Rough figures, taken from calculations and perturbed at random

approximate HSE06 predicts that one As atom in place of a host Si atom immediately neighbouring C on the Si sublattice in alpha-quartz SiO2 (space group P3221) has a binding energy (positive if they attract) (between neutral defects) of 0.46 eV.

approximate HSE06 gives Li substituting for Ga next to P on the N site in wurtzite GaN (remark: Li_Ga–P_N(+4) can rearrange into a lower defect; Li_Ga–P_N(+4) has rearranged away from the named sites; Li_Ga–P_N can rearrange into a lower defect) a binding energy associated with Li_Ga(+1) + P_N(+1) + 2 h⁺ → Li_Ga–P_N(+4) of 4.54 eV.

approximate HSE06 gives a vacancy of Cu next to a vacancy of O in cuprite Cu2O (remark: the host may rearrange around v_Cu(0)) a binding energy with pair and constituents neutral of 0.35 eV.

approximate HSE06 predicts that a nearest-neighbor pair of a F interstitial and substitutional Hf on the In sublattice in crystalline InGaZnO4, with Ga and Zn ordered in rows (remark: Hf_In–F_i(+2) can rearrange into a lower defect; Hf_In–F_i can rearrange into a lower defect; F_i can rearrange into a lower defect) has a binding energy for E_F pinned at the valence band's top of -0.03 eV.

approximate HSE06 predicts that N at a site normally held by O next to one La atom in place of a host Zr atom in monoclinic ZrO2 (remark: the host may rearrange around La_Zr–N_O(+4)) has a reaction energy gain for La_Zr(-1) + N_O(+5) → La_Zr–N_O(+4) of 1.45 eV.

approximate HSE06 gives a single Ga atom replacing Hf directly beside substitutional Sr on the Hf site in HfZrO4 (space group Pc) (an ordered alloy) (remark: the host may rearrange around Ga_Hf–Sr_Hf(0)) an energy lowering upon pairing, Ga_Hf(0) + Sr_Hf(0) → Ga_Hf–Sr_Hf(0) of 1.07 eV.

approximate HSE06 predicts that the F interstitial with one Sn atom in place of a host In atom as its nearest neighbour in bixbyite In2O3 (remark: F_i can rearrange into a lower defect) has a binding energy, neutral complex from neutral partners of 2.79 eV.

approximate HSE06 gives the nearest-neighbour pair of the Si_Y substitutional defect and Al at a site normally held by Y in bixbyite Y2O3 (remark: the host may rearrange around Al_Y–Si_Y(+3)) a binding energy (positive if they attract) (Al_Y(+1) + Si_Y(+2) → Al_Y–Si_Y(+3)) of 0.82 eV.

approximate HSE06 gives Si at a site normally held by Hf next to one F atom in place of a host O atom in monoclinic HfO2 (remark: some electrons of Si_Hf(-2) may be the host's own) a binding energy for F_O(+1) + Si_Hf(-2) → F_O–Si_Hf(-1) of 0.83 eV.

approximate HSE06 predicts that the Mg_Ti-V_O pair in rutile TiO2 (space group P42/mnm) (remark: sensitive to the host's soft mode) has a binding energy (positive if they attract) (Mg_Ti(-2) + v_O(+1) → Mg_Ti–v_O(-1)) of -0.08 eV.

approximate HSE06 predicts that a nearest-neighbor pair of S substituting for O and Mg replacing a Ga atom in monoclinic Ga2O3 has a binding energy (positive if they attract) (Mg_Ga(-1) + S_O(0) → Mg_Ga–S_O(-1)) of -0.11 eV.

approximate HSE06 predicts that the Te_Si-N_i pair in silicon has a binding energy with pair and constituents neutral of 1.29 eV.

approximate HSE06 predicts that the B_C-O_C complex in 3C-SiC (space group F-43m) has a binding energy evaluated at the conduction band's bottom of 0.92 eV.

approximate HSE06 predicts that S occupying one N site paired with a single N vacancy at nearest-neighbour distance in cubic BN (remark: S_N–v_N(-2) can rearrange into a lower defect; S_N–v_N(-2) has rearranged away from the named sites; S_N–v_N can rearrange into a lower defect; v_N can rearrange into a lower defect) has an equilibrium binding energy at the conduction band's bottom of 3.94 eV.

approximate HSE06 predicts that a nearest-neighbor pair of substitutional O on the S sublattice and Nb in place of one Mo atom in molybdenite (MoS2) (space group P63/mmc) has a binding energy of the -1 complex of 0.5 eV.

approximate HSE06 gives Sb on Ge's site next to Sb on Ge's site in rutile GeO2 (space group P42/mnm) a pair binding energy (Sb_Ge(+1) + Sb_Ge(+1) → Sb_Ge–Sb_Ge(+2)) of -0.7 eV.

approximate HSE06 gives Mg on Al's site next to interstitial H in rhombohedral LaAlO3 a binding energy (positive if they attract) (between neutral defects) of 4.92 eV.

approximate HSE06 gives a complex of a hafnium atom occupying an aluminum site and lanthanum replacing an aluminum atom in α-Al2O3 a binding energy for E_F pinned at mid-gap of 0.61 eV.

approximate HSE06 gives the first-neighbour pair formed by Zn substituting for Ga and the P vacancy in cubic GaP (remark: v_P can rearrange into a lower defect) a Fermi-level-dependent binding energy at the valence band's top of 1.61 eV.

approximate HSE06 gives the nearest-neighbour pair of a single Mg atom replacing Si and Ti substituting for Si in β-Si3N4 a complex binding energy for total charge 0 of 0.63 eV.